Surrogate-model predictions

rhombohedral Ga₂O₃(0001)/cubic InAs(110) / ML-predicted r²SCAN+rVV10 / work of separation 0.79 J/m²
rhombohedral Ti₅Al₂C₃(0001)/cubic YPt₂(110) / ML-predicted r²SCAN+rVV10 / work of separation 4.26 J/m²
interface between Pt(001) and B-terminated ScB₂(112̄1) (aluminium diboride structure) / ML-predicted r²SCAN+rVV10 (remark: this method has passed no lab check, and failed one on pairs that react) / work of separation 5.11 J/m²
orthorhombic V₃B₄(001)/cubic GaSb(100) / ML-predicted r²SCAN+rVV10 (remark: this method failed a lab check: work of separation) / work of separation 2.84 J/m²
rhombohedral Y₂C(101̄4)/cubic Au(110) / ML-predicted r²SCAN+rVV10 / work of separation 3.22 J/m²
rhombohedral Ti₂O₃(112̄0)/orthorhombic Mg₂PN₃(100) / ML-predicted r²SCAN+rVV10 (remark: this method failed a lab check: work of separation) / work of separation 1.2 J/m²
hexagonal Mo₂GaC(0001)/cubic CoSi₂(110) / ML-predicted r²SCAN+rVV10 / work of separation 4.87 J/m²
I-43d Y2C3(110) on P4mm BaTiO3(110) / ML-predicted r²SCAN+rVV10 (remark: this method failed a lab check: work of separation) / work of separation 2.03 J/m²
orthorhombic Cs₂P₃(001)/hexagonal GaN(101̄0) / ML-predicted r²SCAN+rVV10 / work of separation 0.39 J/m²
orthorhombic BaBr₂(101)/orthorhombic ScAlN₂(010) [wurtzite (10-10)] / ML-predicted r²SCAN+rVV10 / work of separation 1 J/m²
Fm-3m CrN(100) on I4/mmm SnF4(001) / ML-predicted r²SCAN+rVV10 / work of separation 1.22 J/m²
cubic YB₁₂(111)/orthorhombic NiSb₂(010) / ML-predicted r²SCAN+rVV10 / work of separation 1.73 J/m²